Values estimated by a neural network for possibly hypothetical materials (not simulated directly):

Calculations on Al<sub>2</sub>Zn<sub>3</sub>Ga<sub>2</sub>Pd<sub>3</sub> (#10) with ML-r2SCAN yield an imaginary part of the interband dielectric function at 0.75 eV of 45.
With ML-r2SCAN, we obtain for amorphous Fe<sub>0.62</sub>B<sub>0.24</sub>Ta<sub>0.14</sub> (remark: a learned potential made the glass) a CN_avg of 12.
With ML-r2SCAN, we obtain for Ca<sub>2</sub>MgS<sub>3</sub> (#71) a pressure derivative of the band gap of -32 meV/GPa.
With ML-r2SCAN, we obtain for Sc<sub>2</sub>NiZn<sub>7</sub> (#115) an optical absorption per unit volume of a small spherical particle in water between 400 and 700 nm of 22 μm²/μm³.
With ML-HSE06, we obtain for Ca<sub>2</sub>InTe<sub>2</sub>Pb<sub>2</sub>I (#82) a predicted spin-orbit-corrected direct band-gap energy of 1.1 eV.
Calculations on Sr<sub>2</sub>RuPaO<sub>6</sub> (#14) with ML-r2SCAN yield a predicted logarithmic volume derivative of the minimum direct bandgap of 0.6 eV.
With ML-r2SCAN shifted to the HSE06 gap, we obtain for LiP<sub>3</sub>O<sub>8</sub> (#12) a photon energy at which the direct absorption coefficient reaches 10 μm⁻¹ of 9.2 eV.
Calculations on KMg<sub>4</sub>Mn<sub>6</sub>O<sub>15</sub> (#229) with ML-r2SCAN yield an elastic modulus of 211 GPa.
With ML-r2SCAN, we obtain for monoclinic Ag8 Al15 Cu8 S32 Tc1 (P2_1, monoclinic) a polaron mass for electrons of 2.0 m_e.
Calculations on BaAl<sub>3</sub>Zn<sub>8</sub> (#156) with ML-r2SCAN yield a Fermi-level density of states of 0.28 per eV per atom.
Calculations on La<sub>2</sub>Ta<sub>6</sub>Al<sub>11</sub>Sb<sub>2</sub>Rh<sub>2</sub> (#123) with ML-r2SCAN yield a maximum plasma frequency of 3.5 eV.
Calculations on Fe<sub>8</sub>CoAl<sub>2</sub> (#12) with ML-r2SCAN yield a smallest intraband plasma frequency of 5.0 eV.
With ML-r2SCAN, we obtain for MoNi<sub>2</sub>Ti<sub>6</sub> (#12) a bulk resistivity times mean free path along the axis where the product is largest of 21 ×10⁻¹⁶ Ω m².
Calculations on BaPdMoO<sub>6</sub> (#149) with ML-r2SCAN yield a hole mass parallel to the c-axis of 3 m_e.
Calculations on C<sub>16</sub>H<sub>24</sub>Cl<sub>2</sub>N<sub>2</sub>O<sub>4</sub> (#166) with ML-r2SCAN+rVV10 yield a predicted logarithmic volume derivative of the minimum direct bandgap of 0.6 eV.
With ML-r2SCAN, we obtain for Pd2Ge2Te (I4/mmm) a plasmonic FOM (−Re ε/Im ε) at 633 nm of 0.3.
With ML-r2SCAN+rVV10, we obtain for In<sub>2</sub>Nb<sub>3</sub>S<sub>6</sub> (#155) an average imaginary part of the interband relative permittivity (800–2500 nm) of 3.
With ML-r2SCAN, we obtain for Li<sub>2</sub>Ca<sub>3</sub>(V<sub>2</sub>O<sub>7</sub>)<sub>2</sub> (#2) a r²SCAN energy gap without spin-orbit interaction of 3.6 eV.
Calculations on ordered SrSe<sub>0.8</sub>S<sub>0.2</sub> (#139) with ML-r2SCAN+rVV10 yield a single-crystal elastic constant C66 of 52 GPa.
Calculations on KCa<sub>6</sub>Ge<sub>2</sub>SbS<sub>10</sub> (#42) with ML-r2SCAN yield a hole polaron binding energy of 98 meV.
With ML-r2SCAN, we obtain for MgRu<sub>2</sub>Al<sub>10</sub> (#63) a single-crystal elastic constant C12 of 70 GPa.
Calculations on ordered K<sub>0.6</sub>Na<sub>0.4</sub>I (#71) with ML-r2SCAN+rVV10 shifted to the HSE06 gap yield a Δn at 589 nm of 0.003.
With ML-HSE06, we obtain for RaSr2(O2)3 (P-1) a predicted E<sub>g</sub>^dir of 4.6 eV.
With ML-r2SCAN, we obtain for MgMn4B6N7 (P-3m1) a saturation magnetisation μ_0M_s of 0.00 T.